Estimates for ideal, clean interfaces

{"formula": "Im-3m V(100) on P4/mcc NbTe4(100)", "xc": "surrogate r2SCAN+rVV10", "work of separation [J/m²]": 2.58}